Task: estimate the ML-r²SCAN result for a (111) slab of RuRhGa2 [Fm-3m, cubic].
Answer: surface energy 2.14 J/m2

Task: estimate the ML-r2SCAN+rVV10 result for a-Ge-Sn-O (cation ratio Ge:Sn = 65:35) (remark: a learned potential made the glass).
Answer: density 4.78 g/cm³

Q: What does ML-r²SCAN give for Cr4AuOC2 [P-6m2, hexagonal]?
A: The formation energy is -0.35 eV/atom.

Q: What does ML-r2SCAN+rVV10 give for Ba8GeBi5 [I-4, tetragonal]?
A: The formation energy is -1.06 eV/atom.

Q: What does ML-r²SCAN give for a dilute As solute in Ca [I4/mmm]?
A: The heat of solution from its element is -2.37 eV.

Q: What does ML-r2SCAN+rVV10 give for Pt2AuZn [R-3m, rhombohedral]?
A: The shear modulus is 55 GPa.

Task: estimate the ML-r²SCAN result for La8Zn7C8As [Cm].
Answer: formation energy -0.41 eV/atom

Task: estimate the ML-r2SCAN with HSE06 band edges result for Re on W's site in WMoO6 [Amm2] (remark: further charges may be stable).
Answer: transition level above valence band (+1/0) 2.25 eV

Q: What does an ML model of a dielectric-dependent hybrid + spin-orbit coupling give for the interface of KTaO3 with BaxPb1−xTiO3 (x = 0.5) grown on NdScO3(001) (remark: this method failed a lab check)?
A: The hole barrier from the first layer into the second is -0.82 eV.

Q: What does ML-r2SCAN+rVV10 give for amorphous Sb49Si12Te39 (remark: a learned potential made the glass)?
A: The density is 5.55 g/cm³.

Q: What does ML-PBEsol give for ScTi4N6 [Cmcm, orthorhombic]?
A: The resistivity at 300 K is 69 μΩ cm.

Q: What does ML-r²SCAN give for SnGe2O6 [C2, monoclinic]?
A: The shear modulus is 17.0 GPa.

Task: estimate the ML-r²SCAN result for Y14NbIO23 [Ccce, orthorhombic] (remark: without LO-TO splitting).
Answer: highest zone-center phonon 712 cm-1

Q: What does ML-r2SCAN with HSE06 band edges give for Zn on Cu's site in SrCu2TiS4 [I222] (in the growth that favours it most) (remark: further charges may be stable)?
A: The formation energy with Fermi level in mid gap is 0.88 eV.

Task: estimate the ML-r²SCAN result for amorphous W-B-Ta-Y alloy (19 at.% B, 13 at.% Ta and 13 at.% Y, balance W) (remark: a learned potential made the glass).
Answer: formation energy 0.21 eV/atom

Task: estimate the ML-r²SCAN result for amorphous Al77Si14Sr9 oxide (remark: a learned potential made the glass).
Answer: formation energy -3.13 eV/atom